Learned estimates of DFT results for known or invented materials.

When the interface of CdSSe (Se content 87.5%) with CdSTe (Te content 50%), coherently strained to (110)-oriented InP0.5625Sb0.4375 is calculated with ML-HSE06 + spin-orbit coupling (remark: this method failed a lab check), the Ec(CdS0.5Te0.5) - Ec(CdS0.125Se0.875) is 0.33 eV.
When the interface of MgSTe (Te content 68.75%) with In0.25Al0.75As0.375Sb0.625, coherently strained to (110)-oriented InAs is calculated with ML-HSE06 + spin-orbit coupling (remark: this method failed a lab check), the Ec(In0.25Al0.75As0.375Sb0.625) - Ec(MgS0.3125Te0.6875) is -0.16 eV.
When the interface of SiGe (Ge content 59.375%) with SiGe (Ge content 71.875%), coherently strained to (001)-oriented Si0.75Ge0.25 is calculated with ML-HSE06 + spin-orbit coupling (remark: this method failed a lab check), the Ec(Si0.28125Ge0.71875) - Ec(Si0.40625Ge0.59375) is 0.05 eV.
When Al0.6875Ga0.3125As0.875P0.125/In0.1875Al0.8125As0.0625P0.9375 on GaAs(001) is calculated with ML-HSE06 + spin-orbit coupling (remark: this method failed a lab check), the Ec(In0.1875Al0.8125As0.0625P0.9375) - Ec(Al0.6875Ga0.3125As0.875P0.125) is -0.35 eV.
When the interface of InAlAs (In content 75%) with InAlAs (In content 68.75%), coherently strained to (001)-oriented GaAs is calculated with ML-HSE06 + spin-orbit coupling (remark: this method failed a lab check), the Ec(In0.6875Al0.3125As) - Ec(In0.75Al0.25As) is 0.10 eV.
When the interface of InAlAs (In content 50%) with InSb, coherently strained to (001)-oriented InP is calculated with ML-HSE06 + spin-orbit coupling (remark: this method failed a lab check), the Ec(InSb) - Ec(In0.5Al0.5As) is -0.11 eV.
We ran ML-HSE06 + spin-orbit coupling on the interface of AlGaSb (Al content 93.75%) with Al0.5Ga0.5As0.375Sb0.625, coherently strained to (001)-oriented Zn0.125Cd0.875Se (remark: this method failed a lab check) and found that its Ec(Al0.5Ga0.5As0.375Sb0.625) - Ec(Al0.9375Ga0.0625Sb) is -0.12 eV.
We ran ML-HSE06 + spin-orbit coupling on the interface of Hg0.375Cd0.625Se0.5625Te0.4375 with InAs0.4375P0.375Sb0.1875, coherently strained to (110)-oriented CdSe0.6875Te0.3125 (remark: this method failed a lab check) and found that its Ec(InAs0.4375P0.375Sb0.1875) - Ec(Hg0.375Cd0.625Se0.5625Te0.4375) is -0.18 eV.